Estimated by a model fitted to DFT

At the ML-r²SCAN+rVV10 level, ScSe(100) deposited on PtCoO2(01-12) shows an interfacial work of separation of 2.58 J/m2.
At the ML-r²SCAN+rVV10 level, LaPt2(111) deposited on TaN(10-10) [P-6m2] shows an interfacial work of separation of 2.35 J/m2.
According to ML-r²SCAN+rVV10, Pd7Se4(110) deposited on KLaTe2(10-14) (remark: this method failed a lab check: work of separation) has an interfacial work of separation of 1.08 J/m2.
According to ML-r²SCAN+rVV10, Mg(10-11) deposited on c-BN(110) (remark: this method failed a lab check: work of separation) has an interfacial work of separation of 0.98 J/m2.